Estimates for ideal, clean interfaces

We ran ML-predicted r2SCAN+rVV10 on the Y₂BiO₂(001)/LaZn(111) interface and found that its work of separation is 2.08 J/m².